Within ML-r²SCAN, Sr2Pt4Sn3Sb(110) surface (space group P-4m2) is found to have a work function Φ of 3.8 eV.

Within ML-r²SCAN, ScNi3Cu2(0001) surface (space group P6/mmm) is found to have a work function Φ of 4.6 eV.

Zr3Pd2(001) surface (space group I4/mmm) was studied in ML-r²SCAN, where its work function Φ equals 4.3 eV.

Within ML-r²SCAN, the (103) surface of NiCu6Au (space group P4/mmm) is found to have a work function Φ of 4.7 eV.

Within ML-r²SCAN, CaCd(331) surface (space group Fd-3m) is found to have a work function Φ of 3.0 eV.

Pd2Al5(110) surface (space group C2/c) was studied in ML-r²SCAN, where its work function Φ equals 4.3 eV.

The (10-11) surface of MgNi6Si4 (space group P-6m2) was studied in ML-r²SCAN, where its work function Φ equals 4.3 eV.

Within ML-r²SCAN, the (10-10) surface of Ti2Si3Ge (space group P63/mmc) is found to have a work function Φ of 4.3 eV.

Within ML-r2SCAN+rVV10, Y2SnTe(101) surface (space group I4_1/amd) is found to have a work function Φ of 3.6 eV.

Within ML-r²SCAN, Sr2Hf3TiAgN3(110) surface (space group P4/mmm) is found to have a work function Φ of 3.0 eV.

Sn4Al(121) surface (space group Imma) was studied in ML-PBEsol, where its work function Φ equals 4.3 eV.

The (510) surface of BaCdSn (space group C2221) was studied in ML-r²SCAN, where its work function Φ equals 3.2 eV.

Within ML-r²SCAN, KSr(CO3)2(100) surface (space group C2/c) is found to have a work function Φ of 5.8 eV.

Within ML-r²SCAN, CoNb2(331) surface (space group Fd-3m) is found to have a work function Φ of 4.0 eV.

Within ML-r2SCAN+rVV10, CaMo6Se8(10-14) surface (space group R-3) is found to have a work function Φ of 5.2 eV.

Within ML-LDA, CuNi2S3(110) surface (space group Fdd2) is found to have a work function Φ of 5.8 eV.